GeS2 (P4_2/nmc) by ML-r2SCAN + spin-orbit coupling => valence-band spin splitting 0.00 meV